Surrogate-model predictions

[ML-estimated DFT-HSE06] HfO2 (Pca21), As on Hf's site next to Lu on Hf's site: binding energy (positive if they attract) (Fermi level at mid-gap) = 0.37 eV
[estimated DFT-HSE06] InP, complex of scandium substituting for indium and lithium substituting for indium (Sc_In–Li_In) (remark: shallow levels aren't counted): transition level above valence band (-1/-2) = 0.43 eV
[surrogate DFT-r2SCAN] Ni (Fm-3m), Sr migration by the vacancy mechanism, fcc, on Ni's site, paired with a vacancy of Ni: migration barrier = 1.64 eV
[ML-DFT-HSE06] GaP, complex of potassium in an interstitial position and oxygen substituting for phosphorus (Kᵢ–O_P) (remark: shallow levels aren't counted): transition level above valence band (+2/0) = 0.87 eV
[estimated DFT-HSE06] cubic C (Fd-3m, cubic), complex of fluorine in an interstitial position and a substitutional oxygen impurity (Fᵢ–O_C): binding energy (positive if they attract) (O_C(-1) + F_i(-1) → O_C–F_i(-2)) = 1.05 eV
[ML-DFT-HSE06] 4H-SiC (P63mc), N on Si's site next to Te on Si's site (remark: shallow levels aren't counted): transition level below conduction band (+1/0) = 0.49 eV
[surrogate DFT-HSE06] hafnon (HfSiO₄), complex of nickel in an interstitial position and a vacant silicon site (Niᵢ–Va_Si): binding energy (positive if they attract) (Fermi level at the conduction band's bottom) = 0.28 eV
[estimated DFT-HSE06] tetragonal TiSrO₃ (I4/mcm, tetragonal), complex of molybdenum substituting for strontium and magnesium substituting for titanium (Mo_Sr–Mg_Ti) (remark: shallow levels aren't counted): transition level below conduction band (-1/-2) = 0.08 eV
[estimated DFT-HSE06] ZnO, complex of copper substituting for zinc and silver substituting for zinc (Cu_Zn–Ag_Zn): binding energy (positive if they attract) (Ag_Zn(+1) + Cu_Zn(0) → Ag_Zn–Cu_Zn(+1)) = 0.25 eV
[estimated DFT-HSE06] GaN, complex of tungsten substituting for gallium and carbon substituting for gallium (W_Ga–C_Ga): binding energy (positive if they attract) (C_Ga(+1) + W_Ga(+3) → C_Ga–W_Ga(+4)) = -0.31 eV
[ML-DFT-HSE06] diamond cubic Si (Fd-3m), C on Si's site next to interstitial K: binding energy (positive if they attract) (between neutral defects) = -0.21 eV
[ML-estimated DFT-HSE06] HfZrO4 (Pc), Sc on Hf's site next to interstitial K, an ordered alloy (remark: shallow levels aren't counted): transition level above valence band (+1/0) = 0.55 eV